Estimates from a network trained on simulations for real and hypothetical materials

With ML-r2SCAN, we obtain for BaBF5 in P2_1, #4 a highest longitudinal piezoelectric coefficient g of 183 mV m/N.
Calculations on PSeF in Cc, #9 with ML-r²SCAN+rVV10 and r²SCAN yield a highest longitudinal piezoelectric coefficient g of 272 mV m/N.
Calculations on Al5Sb3Se3 in Pmm2, #25 with ML-r²SCAN+rVV10 and r²SCAN yield a highest longitudinal piezoelectric coefficient g of 45 mV m/N.
Calculations on Sr2ZnSnSe5 in Cmc21 with ML-r2SCAN yield a highest longitudinal piezoelectric coefficient g of 83 mV m/N.
Calculations on Hg4BeTe5 in P-4n2 with ML-r²SCAN+rVV10 and r²SCAN yield a highest longitudinal piezoelectric coefficient g of 17 mV m/N.
With ML-r²SCAN+rVV10 and r²SCAN, we obtain for AgAlBr4 in P-42c, #112 a highest longitudinal piezoelectric coefficient g of 176 mV m/N.
With ML-r2SCAN, we obtain for CaMg2Al2N4 in Cm, #8 a highest longitudinal piezoelectric coefficient g of 60 mV m/N.
Calculations on Sr3H3LiMgO6 in P2_13, #198 with ML-r²SCAN+U+rVV10 and HSE06 yield a highest longitudinal piezoelectric coefficient g of 28 mV m/N.
With ML-r²SCAN+rVV10 and r²SCAN, we obtain for SrCaZnSbAs in Cmc2_1, #36 a highest longitudinal piezoelectric coefficient g of 52 mV m/N.
Calculations on CeGe2TaO8 in I-4m2 with ML-r2SCAN yield a highest longitudinal piezoelectric coefficient g of 22 mV m/N.
Calculations on Na3MoO3Cl3 in R3, #146 with ML-r2SCAN yield a highest longitudinal piezoelectric coefficient g of 158 mV m/N.
Calculations on LiAg2PdF7 in Cm, #8 with ML-r2SCAN yield a highest longitudinal piezoelectric coefficient g of 182 mV m/N.
Calculations on ZnSnNb2O8 in P2, #3 with ML-r2SCAN yield a highest longitudinal piezoelectric coefficient g of 48 mV m/N.
Calculations on Tb2Cu2SN2O9 in Cc, #9 with ML-r2SCAN yield a highest longitudinal piezoelectric coefficient g of 43 mV m/N.
Calculations on CoCu12IrW2S16 in F-43m, #216 with ML-r2SCAN yield a highest longitudinal piezoelectric coefficient g of 24 mV m/N.
Calculations on HgZnSnSe4 in I-4 with ML-r²SCAN+rVV10 and r²SCAN yield a highest longitudinal piezoelectric coefficient g of 53 mV m/N.